Please note that all values here are machine-learned estimates of the indicated method's results, not actual calculations or measurements. Some random noise has been added.

The interfacial work of separation (both surfaces relaxed, impurity retained by the one that binds it more strongly) for Pb(001) on Pd₂Si(10-11) with 8.2 atoms/nm² of S between them (remark: this method has passed no lab check, and failed one on pairs that react), according to ML-r²SCAN+rVV10, is about 1.0 J/m^2.
System: the Na(110)/TiO2-terminated SrTiO₃(001) interface with Si at 13.2 atoms per nm² (remark: this method failed a lab check: a work of adhesion's change between two substrates); functional: ML-r²SCAN+rVV10; work of separation: about 0.83 J/m^2.
Entry for an interface holding 6.3e14 atoms/cm² of B between Nb(110) and BaO-terminated BaTiO₃(001) (remark: not checked against measurements): ML-r2SCAN relaxed film-substrate work of separation = about 1.1 J/m^2.
With ML-r²SCAN+rVV10, the relaxed work of separation (impurity left on the energetically preferred surface) for the interface between W(110) and TiN(110) containing Cl at a dose of 1.1e15 cm^-2 (remark: this method has passed no lab check, and failed one on pairs that react) is 2.29 J/m^2.
For the Sn(100)/β-silicon nitride-type Si₃N₄(0001) interface after the addition of C at a dose of 5.3e14 cm^-2 (remark: this method failed its lab check), the interfacial work of separation expected from ML-r²SCAN+rVV10 is 0.9 J/m^2.
Within ML-r2SCAN, the work of separation (relaxed separated slabs minus the joined interface, per unit area, with the impurity on its preferred side) for a film of Ag(001) on HfGeO₄(001) with a sheet density of 1.4e15 C atoms per cm² at the interface (remark: not checked against measurements) comes to about 0.1 J/m^2.
For an overlayer of Mo(110) on Hf-terminated SrHfO₃(101) with S at 12.1 atoms per nm² at the buried interface (remark: not checked against measurements), the ML-r2SCAN work of separation is 0.24 J/m^2.
For a system consisting of the Ag(001)/PdCoO₂(01-12) boundary decorated with 3.5e14 H atoms per square centimetre (remark: this method has passed no lab check, and failed one on pairs that react), the ML-r²SCAN+rVV10 relaxed work of separation (impurity left on the energetically preferred surface) is 1.3 J/m^2.
If ML-r²SCAN+rVV10 is used for RuAl(110) on W₂C(111) with a sheet density of 6.8e14 O atoms per cm² trapped beneath the film (remark: this method has passed no lab check, and failed one on pairs that react), the resulting relaxed separation energy per unit area is about 2.5 J/m^2.
The entry for Cu(001) on Mo₂N(001) with 8.9 F atoms per square nanometre trapped beneath the film (remark: this method has passed no lab check, and failed one on pairs that react) records the ML-r²SCAN+rVV10 relaxed film-substrate work of separation as about 1.30 J/m^2.
Within the ML-r²SCAN+rVV10 approximation, the work of adhesion (energy per area to part the interface into relaxed surfaces, leaving the impurity where the energy is lower) for the Mo(110)/BaO-terminated BaTiO₃(001) interface with 6.3 atoms of Zr per square nanometre (remark: this method failed a lab check: a work of adhesion's change between two substrates) takes the value 1.63 J/m^2.
[ML-r²SCAN+rVV10] The relaxed separation energy per unit area for the interface between Pt(001) and La₂SiO₅(100) containing Mg at an areal density of 7.6 nm^-2 (remark: this method failed a lab check: a work of adhesion's change between two substrates) is 1.63 J/m^2.
System: an interface holding H at 2/3 monolayer coverage between Cu(111) and Nb-terminated NbB₂(0001) (remark: not checked against measurements); functional: ML-r2SCAN; relaxed film-substrate work of separation: 1.90 J/m^2.
The ML-r²SCAN+rVV10 value of the relaxed separation work for the CuAu(101)/TaC(001) stack with S at 10.1 atoms per nm² between the layers (remark: this method has passed no lab check, and failed one on pairs that react) is 1.49 J/m^2.
ML-r2SCAN work of separation for the TiN(001)/WC-terminated W₂C(110) interface with P impurities at 5.0e14 cm⁻² (remark: not checked against measurements): about 0.9 J/m^2.
For Al(111)/C49-type TiSi₂(010) with B at a dose of 1.4e15 cm^-2 between film and substrate (remark: not checked against measurements), the relaxed work of adhesion at the ML-r2SCAN level of theory is about 1.9 J/m^2.
The ML-r²SCAN+rVV10 functional places the impurity-modified work of separation for Cu(111)/Sr-terminated SrZrO₃(101) with 0.50 ML of B between film and substrate (remark: this method failed a lab check: a work of adhesion's change between two substrates) at about 1.98 J/m^2.
For the Cu(111)/Sr₂TiO₄(001) junction incorporating 1 ML of F (remark: this method failed a lab check: a work of adhesion's change between two substrates), ML-r²SCAN+rVV10 gives the separation energy per unit area (after relaxation, impurity kept on the side that minimizes the energy) as 1.78 J/m^2.
